Surrogate-model predictions

Compound, Space group, System, Theory, Remark, Result
zinc-blende BAs, -, Ta atom at an interstitial site carrying total charge -1, estimated r2SCAN, -, rate-limiting migration barrier 2.51 eV
diamond cubic Si, -, Nb_Si-V_Si pair, surrogate HSE06, -, binding energy associated with Nb_Si(0) + v_Si(-2) → Nb_Si–v_Si(-2) 2.35 eV
HfO2, Pca21, "Pd_int^0, polar orthorhombic", estimated r2SCAN, -, kinetic barrier to long-range diffusion 1.17 eV
BN, F-43m, complex of Si at a B site and a Cu_i interstitial, estimated HSE06, -, "energy lowering upon pairing, Si_B(+1) + Cu_i(+2) → Si_B–Cu_i(+3) -1.38 eV"
Si2N2O, Cmc21, Li in place of one Si atom next to interstitial H, ML-predicted HSE06, shallow levels aren't counted, thermodynamic charge transition level (-1/-2) from the valence band 2.26 eV
wurtzite GaN, -, nearest-neighbour pair of interstitial Fe and substitutional Al on the Ga site, ML-estimated HSE06, shallow levels aren't counted, ε(+1/0) above the valence band maximum 2.65 eV
c-In2O3, -, In vacancy beside Be in place of one In atom, ML-estimated HSE06, -, binding energy with the Fermi level at mid-gap 1.04 eV
2H-MoS2, -, complex of La on the Mo site and a Se atom occupying a S site, surrogate HSE06, shallow levels aren't counted, transition level above valence band (0/-1) 0.32 eV
zinc-blende ZnSe, -, Mo at a site normally held by Zn and the F-on-Se substitution side by side, ML-predicted HSE06, -, neutral binding energy 1.13 eV
HfSiO4, I41/amd, "As migration by the interstitial mechanism, zircon-type, charge +5", surrogate r2SCAN, -, diffusion barrier 1.48 eV
GeO2, -, "Mn on interstitial sites in the 0 charge state, α-quartz", ML-predicted HSE06, -, migration barrier 0.42 eV
4H-SiC, -, interstitial Na next to interstitial O, ML-HSE06, -, neutral complex dissociation energy 0.73 eV
beta-Ga2O3, C2/m, Li_Ga substitutional defect as a nearest neighbour of the Cu_Ga substitutional defect, surrogate HSE06, shallow levels aren't counted, distance of the -2/-3 level below the conduction band 1.58 eV
rutile TiO2, -, B on the Ti site next to a H atom at an interstitial site, ML-HSE06, -, complex binding energy with E_F at mid-gap 0.55 eV
rhombohedral LaAlO3, -, As on O's site next to a vacancy of La, estimated HSE06, shallow levels aren't counted, ε(-2/-3) measured down from the conduction band edge 2.35 eV
α-quartz SiO2, P3221, Sr substituting for Si paired with a single P atom replacing Si at nearest-neighbour distance, estimated HSE06, shallow levels aren't counted, thermodynamic charge transition level (0/-1) from the valence band 2.46 eV
TaC, Fm-3m, "K migration by the vacancy mechanism, rock-salt, on Ta's site, paired with a vacancy of Ta", estimated r2SCAN, -, rate-limiting migration barrier 4.6 eV
zinc-blende GaP, F-43m, Se at a site normally held by P as a nearest neighbour of the Mn interstitial, surrogate HSE06, shallow levels aren't counted, transition level below conduction band (+1/0) 0.46 eV
"SiGe, ordered as zinc blende (the real alloy is random)", -, Fe interstitial with an empty Si lattice site as its nearest neighbour, ML-HSE06, -, charge-neutral pair binding energy 1.5 eV
cubic diamond (C), -, Ca in place of one C atom next to Si in place of one C atom, ML-predicted HSE06, shallow levels aren't counted, -1/-2 thermodynamic level (from VBM) 4.71 eV
rock-salt MgO, -, P on Mg's site next to interstitial Na, surrogate HSE06, -, equilibrium binding energy at the conduction band's bottom 2.03 eV
alpha-Al2O3, R-3c, N interstitial and Ga occupying one Al site side by side, ML-estimated HSE06, -, binding energy of the -1 complex 0.12 eV
HfZrO4, Pc, "Ga on O's site next to Ti on Hf's site, an ordered alloy", ML-HSE06, shallow levels aren't counted, "-1/-2 level, VBM-referenced 4.15 eV"
m-ZrO2, -, interstitial F atom directly beside a single P atom replacing O, ML-HSE06, -, binding energy for all-neutral constituents 3.04 eV
InP, -, "interstitial Zr atoms [+2], zinc-blende", ML-predicted r2SCAN, -, rate-limiting migration barrier 1.39 eV
BeO, P63mc, "P migration by the interstitial mechanism, wurtzite, charge +1", surrogate r2SCAN, -, long-range migration barrier 1.56 eV
bixbyite Y2O3, -, Be on Y's site next to Ga on O's site, estimated HSE06, -, energy released by the reaction Be_Y(-1) + Ga_O(+1) → Be_Y–Ga_O(0) 2.46 eV
wurtzite AlN, -, substitutional Si on the N sublattice next to Ta replacing an Al atom, ML-HSE06, shallow levels aren't counted, ε(+1/0) referenced to the valence band edge 4.26 eV
SnO2, P42/mnm, "Ti_int, q = +1, rutile", surrogate HSE06, -, energy barrier for diffusion (excluding formation) 1.05 eV
bixbyite Sc2O3, -, Sr on the Sc sublattice immediately neighbouring Si at a site normally held by Sc, ML-HSE06, -, stabilization energy of the pair in Si_Sc(+1) + Sr_Sc(-1) → Si_Sc–Sr_Sc(0) 0.68 eV
ZnO, P63mc, "interstitial lutetium diffusion, wurtzite, charge +3", ML-estimated r2SCAN, -, diffusion barrier 1.17 eV